# ML estimates for known or invented materials (not first-principles results)

crystal  space group  method  transverse sound velocity [km/s]
MnNbFe2Ag2O8  P2_1/c, No. 14  ML-r2SCAN+U  3.03
ScGeRu  Amm2  ML-r2SCAN  3.28
YMgPt4  C2/m, No. 12  ML-r2SCAN  2.05
NdCrGe3  P6_3/mmc, No. 194  ML-r2SCAN  2.69
MgTiCuZr  P4mm, No. 99  ML-r2SCAN  3.01
Zn2In9Co2Cu2Ag9  P4/mmm, No. 123  ML-r2SCAN  1.76
CaMnC  P2_1/c, No. 14  ML-r2SCAN  3.30
CuNi3RuRh  P2/m  ML-r2SCAN  3.09
TiNbWGe  P4mm, No. 99  ML-r2SCAN  2.66
La3Si2  P4/mbm, No. 127  ML-r2SCAN  2.44
Cd3Al2As4  C2/c, No. 15  ML-r2SCAN+rVV10  2.29
Ca2SiTe4  Pnma, No. 62  ML-r2SCAN+rVV10  1.73
Y4Fe5CoNi5  I4/mmm, No. 139  ML-r2SCAN  2.48
RbLi2Sb  Fm-3m, No. 225  ML-r2SCAN  2.02
La4MgBeS8  Pmm2, No. 25  ML-r2SCAN+rVV10  2.78
Ag5Fe3F12  P-62m  ML-r2SCAN+U  1.77
Sr3Ca2Zn3Cr2Cu5Pd5  R3m  ML-r2SCAN  2.10
Ti2Al8VGa2Co4Pt7  I4/mmm, No. 139  ML-r2SCAN  2.76
Sr4Ir4O11  Pm, No. 6  ML-r2SCAN  2.67
ZrInGa2Cu9Pd  P2/m, No. 10  ML-r2SCAN  2.35
Zr2RuCu3Mg4  P-4m2  ML-r2SCAN  2.60
Pt2TiAl  Fm-3m, No. 225  ML-r2SCAN  1.40
Sr2Mo2Pd  Immm, No. 71  ML-r2SCAN  2.10
LiMnO(PO4)  P-1  ML-r2SCAN+U  4.34
HfSc7Al8Pd16  Fm-3m  ML-r2SCAN  2.30
Zr2Cu2In  P4/mbm, No. 127  ML-r2SCAN  2.81
La2Ir4Sn3As  P-4m2, No. 115  ML-r2SCAN  1.94
FrTcOF6  P2_1/c, No. 14  ML-r2SCAN  1.24
Mn5Zr24  I-43m  ML-r2SCAN  2.53
TlCr2CoAs2S8  F-43m, No. 216  ML-r2SCAN  2.48
Ca3LaNi4  P4/mmm, No. 123  ML-r2SCAN  2.26
Cs2Rb3SnP3  P2_1/c, No. 14  ML-r2SCAN+rVV10  1.53